Approximate values: calculated results with some random noise added.

Question: For Ca on Zr's site next to Mg on Zr's site in monoclinic ZrO2 (P21/c), what is the E_rel (lowest found at r = 4.56 Å, q = -4, zero at the nearest pair) in approximate DFT (r2SCAN)? Answer: 0.08 eV.
Property: binding energy (positive = bound) for neutral defects; system: the P–In complex (P(Si)–In(Si)) in diamond cubic Si (Fd-3m, No. 227); approximate hybrid DFT (HSE06) value: about 1.8 eV.
As for Ti diffusing interstitially in GaP (F-43m, No. 216, zinc-blende, charge state +1, unpaired electrons: 3), the migration barrier in all three dimensions with approximate hybrid DFT (HSE06) comes out at 1.8 eV.
For reference, the approximate hybrid DFT (HSE06) bulk-to-interface segregation energy ΔE_seg (InAs bulk reference) for the InAs/GaSb(001) heterojunction with an interfacial H interstitial (1.33·10¹⁴ at./cm²) is about -0.1 eV.
Method: approximate DFT (r2SCAN); property: unrelaxed work of adhesion; structure: a Zr3Co/a-Al2O3 stack (remark: a learned potential made the glass); value: about 3.50 J/m^2.
Approximate r2SCAN+rVV10 with HSE06 band edges valence band offset Ev(SiSe2) − Ev(RbLuS2) for RbLuS2(0001) with a SiSe2(110) overlayer: -2.39 eV.
The predicted E_CBM - E(0/-) for the P–F complex (P(C)–F(C)) in 4H-SiC (remark: at or just beyond a band edge in HSE06), using approximate hybrid DFT (HSE06), is about -0.08 eV.
The approximate DFT (r2SCAN) functional places the highest TS energy among impurity hops for V(O)-mediated S(O) diffusion in Al2O3 (C2/m, No. 12, θ-phase, charge state +2) at 1.3 eV.
We consider S incorporated on Ge or Si sites at the boundary between the Si0.75Ge0.25 layer and the underlying Si(001) (1.69·10¹⁴ at./cm²) (remark: the alloy is an ordered stand-in), for which the approximate hybrid DFT (HSE06) bulk-to-interface segregation energy ΔE_seg (Si0.75Ge0.25 bulk reference) is 0.0 eV.
Density functional theory with approximate DFT (r2SCAN) puts the grain boundary segregation energy for the lowest-energy site for the Co(Ni) alloy at 400 K at -0.3 eV.
